These calculated values have been blurred a little, so none is exact

We ran approximate HSE06 on Au_int [+1] in Sc2O3 (bixbyite) and found that its kinetic barrier to long-range diffusion (in all three dimensions) is 1.47 eV.